Surrogate-model predictions for possibly hypothetical materials.

melt-quenched amorphous SiO2-TiO2-Lu2O3-Al2O3 (molar ratio 46.4:43.1:7.7:2.8) by ML-r²SCAN with HSE06's shift (remark: a learned potential made the glass; this method failed a lab check) → estimated Tauc gap energy ET 4.5 eV
melt-quenched amorphous Al2O3-SiO2-CaO (molar ratio 61.3:33.9:4.8) by ML-r²SCAN with HSE06's shift (remark: a learned potential made the glass; this method failed a lab check) → estimated Tauc gap energy ET 5.9 eV
melt-quenched amorphous Na2O-SiO2-ZrO2 (molar ratio 36.1:57.1:6.8) by ML-r²SCAN with HSE06's shift (remark: a learned potential made the glass; this method failed a lab check) → estimated Tauc gap energy ET 5.4 eV
melt-quenched amorphous Ge58In42 by ML-r²SCAN with HSE06's shift (remark: a learned potential made the glass; this method failed a lab check) → estimated Tauc gap energy ET 0.3 eV